Estimated by a model fitted to DFT

| Formula | Space group | Case | Functional | Remark | Result |
|---|---|---|---|---|---|
| 2H-AlN | - | As atom occupying a N site next to Li in place of one Al atom | ML-predicted HSE06 | shallow levels aren't counted | transition level above valence band (-1/-2) 3.18 eV |
| Si2N2O | - | F interstitial, q = +1, orthorhombic | ML-predicted HSE06 | - | long-range migration barrier 1.74 eV |
| rutile TiO2 | - | Fe atom at an interstitial site beside Fe at a Ti site | surrogate HSE06 | shallow levels aren't counted | transition level for 0/-1 relative to the VBM 3.02 eV |
| HfZrO4 | Pc | first-neighbour pair formed by interstitial Mn and the Y_Hf substitutional defect, an ordered alloy | ML-HSE06 | shallow levels aren't counted | thermodynamic +2/+1 level above the valence band 2.3 eV |
| tetragonal SrTiO3 | - | vacancy on the Sr sublattice next to Ge occupying one Ti site | ML-estimated HSE06 | - | binding energy for E_F pinned at the host's own trapped hole's level 0.29 eV |
| 4H-SiC | - | Mo_C-Zn_C complex | ML-estimated HSE06 | shallow levels aren't counted | +2/+1 level below the conduction band minimum 2.5 eV |
| baddeleyite-type HfO2 | - | complex of interstitial F and an extra, interstitial N atom | ML-HSE06 | shallow levels aren't counted | energy of the +3/+2 transition above the valence band top 0.38 eV |
| zinc-blende ZnS | - | Ag substituting for Zn next to F on the S sublattice | estimated HSE06 | shallow levels aren't counted | transition level above valence band (0/-2) 3.13 eV |
| ZnTe | F-43m | interstitial Zr diffusion, zinc-blende, charge +4 | estimated r2SCAN | - | long-range migration barrier 1.71 eV |
| diamond-cubic Ge | Fd-3m | S at a site normally held by Ge directly beside one Te atom in place of a host Ge atom | ML-HSE06 | - | pair binding energy (S_Ge(0) + Te_Ge(+2) → S_Ge–Te_Ge(+2)) 1.47 eV |
| β-Ga2O3 | - | nearest-neighbor pair of C substituting for Ga and Al on the Ga site | estimated HSE06 | shallow levels aren't counted | transition level above valence band (+2/+1) 0.44 eV |
| rutile SnO2 | P42/mnm | La_Sn-O_i complex | ML-estimated HSE06 | - | pair binding energy (La_Sn(0) + O_i(+2) → La_Sn–O_i(+2)) 1.23 eV |
| molybdenite (MoS2) | P63/mmc | P_S substitutional defect adjacent to interstitial Cu | ML-estimated HSE06 | - | fixed-charge binding energy for P_S(-1) + Cu_i(+1) → P_S–Cu_i(0) 0.82 eV |
| sapphire (Al2O3) | - | In_Al-Zr_Al complex | surrogate HSE06 | - | binding energy (positive if they attract) (In_Al(0) + Zr_Al(-1) → In_Al–Zr_Al(-1)) 1.04 eV |
| rutile GeO2 | P42/mnm | As_Ge-Se_O complex | estimated HSE06 | shallow levels aren't counted | ε(+2/+1) measured down from the conduction band edge 3.26 eV |
| InGaZnO4 | P2/m | Ca on Zn's site next to Mn on Ga's site, an ordered alloy | ML-predicted HSE06 | shallow levels aren't counted | transition level above valence band (+2/+1) 0.39 eV |